These calculated values have been blurred a little, so none is exact.

According to approximate HSE06 hybrid DFT, the metastable (−5/−6) charge transition level below the CBM for W replacing Hf in monoclinic HZO (Pc, long-range-ordered alloy) (remark: some electrons of W_Hf(-6) may be the host's own; W_Hf(-6) may not be converged; the host may rearrange around W_Hf(-6)) equals about 0.00 eV.
Within approximate HSE06 hybrid DFT, the metastable (0/−1) charge transition level below the CBM for Nb replacing Hf next to Ba replacing Hf in baddeleyite-type hafnium oxide comes to 4.4 eV.
Going by approximate HSE06 hybrid DFT, the metastable (+1/0) charge transition level below the CBM for Ge replacing Ga next to F replacing O in β-gallium oxide should be 0.25 eV.
For the metastable (0/−1) charge transition level below the CBM of K at an interstitial site next to S replacing O in alpha-quartz silica (remark: the host may rearrange around S_O–K_i(0); the host may rearrange around S_O–K_i(-1)), approximate HSE06 hybrid DFT yields 2.27 eV.
With approximate HSE06 hybrid DFT, the metastable (0/−1) charge transition level below the CBM for a missing Zn atom next to N replacing O in wurtzite zinc oxide (P6_3mc) (remark: N_O–v_Zn can rearrange into a lower defect) is 0.78 eV.
For interstitial O in monoclinic zirconia (P2_1/c), the approximate HSE06 hybrid DFT metastable (+2/+1) charge transition level below the CBM is about 3.78 eV.
[approximate HSE06 hybrid DFT] The metastable (−2/−3) charge transition level below the CBM for Ta replacing Hf next to Al replacing Hf in monoclinic HZO (Pc, long-range-ordered alloy) is about 0.08 eV.
For P replacing Si next to Ga replacing Si in α-quartz silica (P3_221), we find the approximate HSE06 hybrid DFT metastable (0/−1) charge transition level below the CBM to be about 0.20 eV.
Density functional theory with approximate HSE06 hybrid DFT puts the metastable (0/−1) charge transition level below the CBM for C on Al's site next to Ge on Al's site in alpha-Al2O3 (R-3c) at about 2.66 eV.
With the approximate HSE06 hybrid DFT functional, the metastable (0/−1) charge transition level below the CBM for a vacancy of Ge next to interstitial F in zinc-blende SiGe (F-43m, an ordered alloy) (remark: v_Ge–F_i(0) can rearrange into a lower defect; v_Ge–F_i can rearrange into a lower defect) works out to 0.7 eV.
Approximate HSE06 hybrid DFT | a missing O atom next to F replacing O in quartz-type germanium dioxide | metastable (+2/+1) charge transition level below the CBM | 4.0 eV
For the metastable (−1/−2) charge transition level below the CBM of Si on C's site next to interstitial C in C (Fd-3m), approximate HSE06 hybrid DFT yields about 1.39 eV.
As for N replacing O next to B replacing Mg in rock-salt magnesium oxide, the metastable (+2/+1) charge transition level below the CBM with approximate HSE06 hybrid DFT comes out at 5.23 eV.
